Estimated by a model fitted to DFT

Q: What does surrogate r2SCAN+rVV10 give for Pm-3n V3Ge(111) on Fd-3m Ge(111) (remark: this method failed a lab check: work of separation)?
A: The interface separation energy is 3.54 J m⁻².

Q: What does surrogate r2SCAN+rVV10 give for P213 ZrOS (100) on top of Fm-3m SrO (100)?
A: The interface separation energy is 1.52 J m⁻².